| compound | symmetry | system | method | remark | result |
|---|---|---|---|---|---|
| interface of GaAs with InxGa1−xP (x = 0.75) on a (001) GaP substrate | - | - | ML-HSE06 with spin–orbit coupling | this method failed a lab check | electron barrier from the first layer into the second -0.2 eV |
| Co8SiNi8Ge | I4/mmm | - | ML-r2SCAN, quasi-harmonic to first order | - | mean linear thermal expansion at 300 K by r2SCAN 12 10⁻⁶/K |
| Cs3MoN3 | Cmcm | (100) surface | ML-r2SCAN meta-GGA | - | ionization potential 1.6 eV |
| interface of β-(AlxGa1−x)2O3 (x = 0.75) with β-(InxGa1−x)2O3 (x = 0.125) on a (010) β-Ga2O3 substrate | - | - | an ML model of a dielectric-dependent hybrid with spin–orbit coupling | this method failed a lab check | electron barrier from the first layer into the second -1.7 eV |